Estimates, from a fitted model

For each compound: ML-estimated direct gap [electronvolts]; ML-estimated highest zone-center phonon frequency [cm⁻¹]
Al0.03Ga1.97O3: 5.18 769
SbZn3N: 0.76 431
Rb2PtN2 [P-3m1]: 1.75 1079
Zn0.365Ga0.1812Cr0.2718S: 2.30 420
Mg₂SnSe₃.₈₈Te₀.₁₂: 2.23 307
Cu3 S3 Si1: 2.16 520
Cd₀.₅Zn₀.₅O: 2.40 524
Cd1 K4 S2 Te1: 2.94 257